Learned estimates of DFT results for known or invented materials:

[ML-r²SCAN+U] Ra2Fe3Sb(PO4)6 (R3, #146): estimated band gap volume deformation potential = -2.72 eV
[ML-r2SCAN] Ba3MgCuGe6O17 (Ama2, #40): saturation magnetisation μ_0M_s = 0.028 T